Machine-learning estimates, not calculations

cubic Si (111) with a cubic Cr (100) overlayer | surrogate r2SCAN+rVV10 (remark: this method failed a lab check: work of separation) | work of separation 3.06 J/m²
monoclinic HfS$_{3}$ (001) with a cubic TmIn$_{3}$ (110) overlayer | surrogate r2SCAN+rVV10 (remark: this method failed a lab check: work of separation) | work of separation 1.35 J/m²
Ce(111) on IrO2(110) (rutile structure) | surrogate r2SCAN+rVV10 (remark: this method has passed no lab check, and failed one on pairs that react) | work of separation 5.27 J/m²
orthorhombic V$_{6}$Si$_{5}$ (011) with a hexagonal ThNi$_{2}$ (10$\bar{1}$0) overlayer | surrogate r2SCAN+rVV10 | work of separation 4.39 J/m²
tetragonal AcOCl (001) with a cubic V$_{3}$Sb (100) overlayer | surrogate r2SCAN+rVV10 (remark: this method failed a lab check: work of separation) | work of separation 0.48 J/m²
hexagonal C (0001) with a cubic Ni$_{3}$Si (111) overlayer | surrogate r2SCAN+rVV10 | work of separation 0.4 J/m²
I-42d CuAlSe2(101) on I-42d ZnCN2(110) | surrogate r2SCAN+rVV10 | work of separation 1.23 J/m²
hexagonal V$_{2}$AlC (0001) with a cubic ThRh$_{3}$ (100) overlayer | surrogate r2SCAN+rVV10 | work of separation 5.66 J/m²
cubic InSb (100) with a tetragonal HfGeO$_{4}$ (001) overlayer | surrogate r2SCAN+rVV10 | work of separation 0.38 J/m²
Fd-3m TiW(111) [bcc (111)] on I41/amd WB(001) | surrogate r2SCAN+rVV10 | work of separation 4.65 J/m²
hexagonal LaGa$_{2}$ (10$\bar{1}$2) with a cubic NiMnSb (110) overlayer | surrogate r2SCAN+rVV10 | work of separation 2.01 J/m²
zinc blende-structured SiC (110) with an Ag (001) overlayer | surrogate r2SCAN+rVV10 (remark: this method failed its lab check) | work of separation 1.92 J/m²